ML estimates for materials that may not exist:

We ran ML-r2SCAN+rVV10 on the GaInB2Sb4 (102) surface (#121) and found that its ionisation energy is 4.7 eV.

We ran ML-r2SCAN meta-GGA on Si4H12C4N3O11 (#41) (remark: without LO-TO splitting) and found that its highest phonon wavenumber at q = 0 (without LO–TO splitting) is 3670 cm-1.

We ran ML-r2SCAN meta-GGA on GaNi6SiB (#174) and found that its formation energy from the elements is -0.4 eV atom⁻¹.

We ran ML-r2SCAN meta-GGA on the Pt3Sn–Cd2SeTe(001) interface and found that its interface energy is 0.7 J m⁻².

We ran ML-r2SCAN and HSE06 on ZnBeGe2N4 (Pc) and found that its low-frequency dielectric constant is 9.

When substitutional Ce on the Hf site in HfS2 (hafnium disulfide) (#194) is calculated with ML-HSE06 hybrid DFT (remark: further charges may be stable), the transition level ε(0/1-) measured from the VBM is 1.5 eV.

When the (014) surface of Ca3B7C13 (Pmm2) is calculated with ML-RPBE, the ΔE_ads(OH) at the RPBE level is -1.5 eV.

When a TaRuSb(110)/CaGa4O7(20-1) stack is calculated with ML-r2SCAN+rVV10 with HSE06 band edges, the valence band lineup (TaRuSb measured from CaGa4O7) is 3.2 eV.

We ran ML-r2SCAN meta-GGA on NbGaSbO5 (#14) and found that its low-frequency dielectric constant is 22.

We ran ML-r2SCAN meta-GGA on SiNbO2F (#217) and found that its predicted electronic band gap is 1.0 eV.

When Al3MoO6 (P21/m) is calculated with ML-HSE06 hybrid DFT, the ε_inf is 3.5.

We ran ML-r2SCAN+rVV10 with HSE06 band edges on Pt(111)/PbS(100) (remark: this method failed a lab check) and found that its barrier height ΦBn is 0.1 eV.